Approximate values: calculated results with some random noise added.

Q: What is the approximate HSE06 (1+/0) donor level above the valence band for the As–S complex (As$_\text{Si}$–S$_\text{O}$) in α-quartz silicon dioxide? A: about 4.9 eV.
Note that the approximate HSE06 + spin-orbit coupling valence band offset (Al$_{0.375}$Ga$_{0.625}$As relative to Zn$_{0.375}$Mg$_{0.625}$S) for the interface of Al$_x$Ga$_{1-x}$As (x = 0.375) with Zn$_x$Mg$_{1-x}$S (x = 0.375) on Ge(110) is 1.99 eV.
Method: approximate r2SCAN+rVV10 with HSE06 band edges; property: Φ$_{Bn}$; structure: Pt(001) on Zr-ended CaZrO3(010) (orthorhombic perovskite structure); value: 3.0 eV.
When O substituting for As at the Al$_{0.25}$Ga$_{0.75}$As/GaAs(001) heterointerface (sheet concentration of 1.56×10¹⁴ atoms/cm²) is treated with approximate HSE06, the solute energy within Al$_{0.25}$Ga$_{0.75}$As referenced to that within GaAs is -0.42 eV.
The entry for Al on Si's site next to P on Si's site in HfSiO4 (I41/amd) records the approximate HSE06 pair binding energy for neutral defects (energy released on pairing) as 6.66 eV.
Note on the TiSb–GaP(001) interface (remark: this method failed its lab check): Φ$_{Bp}$ with approximate r2SCAN with HSE06 band edges is about 1.4 eV.
If approximate r²SCAN is used for N on O's site next to Si on Ga's site in β-Ga2O3 (C2/m), the resulting lowest energy found relative to the nearest-neighbour configuration for defects 4.34 Å apart in charge state 0 is 0.0 eV.
The energy of the highest saddle point for an impurity jump that approximate r²SCAN assigns to migration of the Si$_\text{B}$–V$_\text{B}$ pair in zinc blende boron monoarsenide (-2 charge state) is 1.6 eV.
Applied to migration of the Hf$_\text{B}$–V$_\text{B}$ pair in zinc blende boron nitride (-2 charge state), approximate r²SCAN gives the migration barrier in all three dimensions as about 5.53 eV.
For reference, the approximate dielectric-dependent hybrid + spin-orbit coupling conduction band offset (AgTa$_{0.25}$Sb$_{0.75}$O$_3$ relative to KTaO$_3$) for KTaO3/AgTa0.25Sb0.75O3 on KTaO3(001) (remark: this method failed a lab check: barrier for electrons) is -1.00 eV.
When amorphous Ga0.9Sc0.1O1.5 on 4H-SiC (remark: a learned potential made the glass; this method failed a lab check: barrier for electrons) is treated with approximate r2SCAN with hybrid band edges, the conduction band discontinuity (Ga$_{0.9}$Sc$_{0.1}$O$_{1.5}$ relative to 4H-SiC) is -0.7 eV.
For the pair binding energy for neutral defects (energy released on pairing) for the P–F complex (P$_\text{Ge}$–F$_\text{i}$) in zinc blende SiGe (atomically ordered alloy) (remark: F_i can rearrange into a lower defect), the approximate HSE06 value is about 1.62 eV.
Approximate r2SCAN+rVV10 predicts the W$_{sep}$ for F-43m CdSe(110) on F-43m GaN(110) to be 0.8 J m-2.
In the approximate HSE06 + spin-orbit coupling description of the interface of CdS with In$_x$Al$_{1-x}$As (x = 0.25) on InP(110), the valence band offset (CdS relative to In$_{0.25}$Al$_{0.75}$As) is -1.28 eV.
